Formula  Space group  Case  Method  Remark  Result
Bi5Rh6Ga  Immm, No. 71  -  ML-r2SCAN meta-GGA  -  modulus of rigidity 34 GPa
(001)-oriented Na5MnS4 surface  Pmmn, No. 59  -  ML-r2SCAN meta-GGA  -  WF 3.3 eV
zirconium-magnesium-tantalum glass (54 at.% Zr, 30 at.% Mg and 16 at.% Ta)  -  -  ML-r2SCAN meta-GGA  a learned potential made the glass  formation energy E_f 0.2 eV atom⁻¹
TiN(110)–TiAl(101) interface  -  -  ML-r²SCAN+rVV10  this method failed a lab check  separation work 3.5 J m-2
(114)-oriented CoCrF5 surface  Immm, No. 71  from the bulk band edges  ML-HSE06 hybrid DFT  -  E_vac − E_VBM 8.2 eV
(10-1)-oriented ZnNi3Ga4O10 surface  P1, No. 1  -  ML-r²SCAN+U  -  surface energy σ 1.4 J m-2
NbSe2–1L WS2 interface  -  -  ML-r²SCAN+rVV10  -  work of adhesion W_adh for rigid separation 0.3 J m-2
Ti7VB4W2C4  P-42m  -  ML-r2SCAN meta-GGA  -  estimated bandgap 0.0 eV
amorphous SiO2/HfO2 with an oxide layer of 75% Ga and 25% Ca  -  -  ML-r2SCAN meta-GGA  a learned potential made the glass; this method failed a lab check; the HfO2 is largely crystalline  Vth shift -0.21 V
Nb5Te4/β-Ga2O3(001) Schottky contact  -  -  ML-r²SCAN with HSE06 band edges  this method failed a lab check  φBn 0.2 eV
CsNp(PO4)2  P-3  -  ML-r2SCAN meta-GGA  -  modulus of rigidity 20 GPa
amorphous Si-La-Al-O (cation ratio Si:La:Al = 45:37:18)  -  -  ML-r2SCAN meta-GGA  a learned potential made the glass  static dielectric constant ε0 12